Formula & Space group & Case & Theory & Remark & Result \\
\hline
R-3m PtCoO2(0001) on a Fm-3m BaS(100) substrate & - & - & ML-r2SCAN+rVV10 with HSE06 band edges & this method failed a lab check & electron barrier 0.47 eV \\
CdGeN2 & I-42d & - & ML-r2SCAN & - & static dielectric constant 11.9 \\
Ti5Sb & P6/mmm & Ti–Sb exchange defect, charge: 0 & ML-r2SCAN & - & energy to exchange two nearby atoms 1.61 eV \\
Li4Sb3NbO12 & R3 & interstitial lithium diffusion, ion charge: 1, path: the easiest & ML-HSE06 on a learned potential's paths & - & migration barrier 0.84 eV \\
Lu2SiO5 & C2/c & (110) slab & ML-r2SCAN & - & adsorption energy of H by r2SCAN 1.24 eV \\
MgZn3S4 & Pc & (11-1) slab & ML-r2SCAN+rVV10 & - & surface energy 0.66 J/m2 \\
HfGeO4 & I41/amd & - & ML-r2SCAN & - & electronic permittivity by r2SCAN 3.93 \\
NiGe & P2_13 & (110) slab & ML-RPBE & - & adsorption energy of S by RPBE -0.61 eV \\
Pt3Pb2S2 & R-3m & - & ML-r2SCAN & - & formation energy -0.44 eV/atom \\
Mg8Cd4Sn3Se18 & P6_3/mmc & - & ML-r2SCAN+rVV10 & without LO-TO splitting & highest zone-center phonon 308 cm-1 \\
Ti3Pd5/4H-SiC(000-1) interface & - & - & ML-r2SCAN & - & interface energy 1.48 J/m² \\
SmNiB4 & Cmmm & - & ML-r2SCAN & - & bulk modulus 200 GPa \\
K16Ac7La8YbTe32 & P-1 & (001) slab & ML-r2SCAN+rVV10 & - & surface energy 0.39 J/m2 \\
I in Ag at 650 K & - & - & ML-r2SCAN & - & free energy of segregation to grain boundaries -0.62 eV \\
CaPr2ZnP2O2 & R-3m & neutral oxygen monovacancy, at the O-rich extreme & ML-r2SCAN & - & formation energy 6.66 eV \\
amorphous As41S42Se17 & - & - & ML-r2SCAN with HSE06's shift & a learned potential made the glass; this method failed a lab check & estimated Tauc gap 1.85 eV \\
Ba3Al4Ga2Sn3Ge3 & P-3m1 & - & ML-r2SCAN & - & shear modulus 30.3 GPa \\
BaMg3SnN4 & Cm & - & ML-HSE06 & - & estimated band gap 2.17 eV \\
R-3 ZnTiO3(0001) covered by P-31m CaSb2O6(11-20) & - & - & ML-r2SCAN+rVV10 with HSE06 band edges & - & valence offset (film less substrate) -1.03 eV \\
amorphous Al0.52Hf0.32Si0.16O1.139N0.4 & - & - & ML-r2SCAN with HSE06's shift & a learned potential made the glass; this method failed a lab check & estimated Tauc gap 4.45 eV \\
Ni2PtSb & I4/mmm & (104) slab & ML-optB88-vdW & - & surface energy 1.16 J/m2 \\
PtBr2 & R3 & (10-11) slab, from the bulk band edges & ML-HSE06 & - & ionization potential 6.91 eV \\
SrLaMg10 & Pmmm & - & ML-r2SCAN & - & plasma frequency 3.65 eV \\
Ca4SiO2 & Cmmm & neutral oxygen monovacancy, at the O-rich extreme & ML-r2SCAN & - & formation energy 6.93 eV \\